Approximate values from a learned model for possibly hypothetical materials (not simulated directly):

When IrPdGa4 (space group I4_1/amd) is calculated with ML-r2SCAN meta-GGA, the reflectance at 550 nm is 62.8 %.

We ran ML-r2SCAN+rVV10 on manganese(II) metavanadate (space group Cmce) and found that its FM stabilisation energy against the most favourable competing order is -1 meV per magnetic atom.